- β-PbAlO4B, neutral O monovacancy (VO), O-rich: ML-r2SCAN+U formation energy 5.88 eV